Al2O3 (01-12) [R-3c] covered by K2Se (111) [Fm-3m] by ML-r²SCAN+rVV10 with HSE06 band edges => valence offset (film less substrate) 2.39 eV
Fm-3m TiN(100) on P-4m2 AlGaAs2(100) [zincblende (110)], fit 3 by ML-r²SCAN+rVV10 with HSE06 band edges (remark: this method failed a lab check) => electron barrier 1.09 eV
silicon yttrium tantalum oxynitride glass (Y/(Si+Y+Ta) = 0.26, Ta/(Si+Y+Ta) = 0.22, N/(N+O) = 0.37) by an ML model of a learned potential => density 4.84 g/cm³
α-FeSi2/AlGaN2 (10-10) Schottky junction by ML-r²SCAN => interface energy 1.85 J/m²
Zn0.77Al0.15Mg0.08O1.07 glass by ML-r²SCAN (remark: a learned potential made the glass) => formation energy -2.00 eV/atom
amorphous Ta37La36W27 oxide by ML-r²SCAN+rVV10 (remark: a learned potential made the glass) => Young's modulus 62 GPa
SrZrO3 (100) [Pm-3m] on AuBr (001) [P4_2/ncm] by ML-r²SCAN+rVV10 (remark: this method failed a lab check) => work of separation 0.35 J/m²
Al0.51La0.38Nb0.11O1.61 glass by ML-r²SCAN with HSE06's shift (remark: a learned potential made the glass; this method failed a lab check) => estimated Tauc gap 4.86 eV